Output of a DFT surrogate for possibly hypothetical materials (not calculations)

compound  method  remark  static dielectric constant
amorphous 52P2O5-48Bi2O3 (mol%)  ML-r²SCAN  a learned potential made the glass  16
amorphous Ge28Si28Se44  ML-r²SCAN  a learned potential made the glass  12
amorphous S37Ge8Se38Nb17  ML-r²SCAN  a learned potential made the glass  10
amorphous Zn60S40 oxide  ML-r²SCAN  a learned potential made the glass  9
amorphous Zn68Sn21Sb8Mg3 oxide  ML-r²SCAN  a learned potential made the glass  14
amorphous 73In2O3-27P2O5 (mol%)  ML-r²SCAN  a learned potential made the glass  13
amorphous Si69N18H13 (ρ = 1.818 g/cm³)  ML-r²SCAN  a learned potential made the glass  11
amorphous 62.7Bi2O3-19.1La2O3-18.2TiO2 (mol%)  ML-r²SCAN  a learned potential made the glass  24
amorphous Mg37Te63  ML-r²SCAN  a learned potential made the glass  16
amorphous 73.9HfO2-13.6Nb2O5-12.5SiO2 (mol%)  ML-r²SCAN  a learned potential made the glass  17
amorphous 77.1HfO2-11.7Ta2O5-11.2ZrO2 (mol%)  ML-r²SCAN  a learned potential made the glass  20
amorphous Co51Zn32P17 oxide  ML-r²SCAN  a learned potential made the glass  11
amorphous Si26Ga9Se65  ML-r²SCAN  a learned potential made the glass  6.9
amorphous P5Se64S31  ML-r²SCAN  a learned potential made the glass  6.8
amorphous 70Al2O3-17P2O5-13Sc2O3 (mol%)  ML-r²SCAN  a learned potential made the glass  8
amorphous Nb87La13 oxide  ML-r²SCAN  a learned potential made the glass  24